Estimated by a model fitted to DFT

Compound; Functional; Remark; Work of separation [J/m²]
rhombohedral zirconium dichloride (0001) deposited on trigonal Ba5Ta4O15(0001); ML-estimated r2SCAN+rVV10; -; 0.22
hexagonal niobium digermanide (0001) deposited on cubic carbon(111); ML-estimated r2SCAN+rVV10; this method failed a lab check: work of separation; 5.14
P63/mmc Dy(0001) on R-3m Ti8C5(0001); ML-estimated r2SCAN+rVV10; -; 3.45
cubic ErMg(100) deposited on cubic YPt2(100); ML-estimated r2SCAN+rVV10; -; 3.68
P63/mcm Zr5Ge3(10-10) on Cmcm TaB(010); ML-estimated r2SCAN+rVV10; -; 4.65
Pa-3 PdAs2(110) on F-43m ZrCoBi(110); ML-estimated r2SCAN+rVV10; this method failed a lab check: work of separation; 2.41
cubic cobalt(111) deposited on tetragonal pentatungsten trisilicide (100); ML-estimated r2SCAN+rVV10; -; 2.95
platinum(111) bonded to C-terminated Ti3AlC(111) (antiperovskite structure); ML-estimated r2SCAN+rVV10; this method has passed no lab check, and failed one on pairs that react; 5.23
orthorhombic hafnium monosilicide (210) deposited on tantalum nitride (11-20) [P-6m2]; ML-estimated r2SCAN+rVV10; -; 3.27
hexagonal zinc sulfide (10-10) [4H polytype] deposited on orthorhombic BiCuS2(001); ML-estimated r2SCAN+rVV10; -; 0.6
tetragonal molybdenum dioxide (100) deposited on tetragonal tetrapalladium sulfide (110); ML-estimated r2SCAN+rVV10; -; 1.43
tetragonal tin(101) deposited on cubic silicon(100); ML-estimated r2SCAN+rVV10; this method failed a lab check: work of separation; 1.51
tetragonal copper gallium sulfide (101) deposited on tetragonal PZT 50/50 (100) [perovskite (110)]; ML-estimated r2SCAN+rVV10; -; 0.95
hexagonal tungsten mononitride (0001) deposited on cubic calcium sulfide (100); ML-estimated r2SCAN+rVV10; this method failed a lab check: work of separation; 1.39
cubic thorium monophosphide (100) deposited on orthorhombic hafnium disilicide (001); ML-estimated r2SCAN+rVV10; -; 1.59
hexagonal Zr3Al3C5(0001) deposited on hexagonal Mo2GaC(10-10); ML-estimated r2SCAN+rVV10; -; 2.04